Formula & Space group & System & Method & Remark & Result \\
\hline
magnesium fluoride & P4$_2$/mnm, tetragonal & Mn-for-Mg substitution & ML-r2SCAN with HSE06 band edges & further charges may be stable & (0/+) thermodynamic transition level above the valence band edge 3.85 eV \\
LuPdAu & P$\bar{6}$2m, hexagonal & - & ML-PBEsol + spin-orbit coupling & - & electrical resistivity at 300 K 27.8 μΩ cm \\
CaPdIn$_2$ & Cmcm, orthorhombic & (130) facet & ML-DFT-r2SCAN & - & surface energy per unit area 0.85 J m-2 \\
Na$_{14}$S$_2$O$_9$ & P$\bar{3}$, trigonal & vacant Na site & ML-DFT-HSE06 & further charges may be stable & acceptor ionization energy (-/0) 0.92 eV \\
amorphous Fe50In39Zr11 oxynitride with 48% N & - & - & ML-r2SCAN with HSE06's shift & a learned potential made the glass; this method failed a lab check & estimated Tauc gap 2.43 eV \\
HfY$_4$Ge$_3$ & I4/mcm, tetragonal & - & ML-r2SCAN, from the Fermi surface & - & mean free-carrier plasma frequency ω$_{pl}$ 1.94 eV \\
InAs–Al$_{0.75}$Ga$_{0.25}$As$_{0.5}$Sb$_{0.5}$ heterointerface, pseudomorphic on InAs(001) & - & - & ML-HSE06 + spin-orbit coupling & this method failed a lab check & barrier height for electrons going from InAs to Al$_{0.75}$Ga$_{0.25}$As$_{0.5}$Sb$_{0.5}$ 1.12 eV \\
La$_7$Yb$_9$Se$_3$S$_{19}$ & Cmmm, orthorhombic & (201) facet & ML-RPBE & - & adsorption energy of OH calculated with the RPBE functional -1.00 eV \\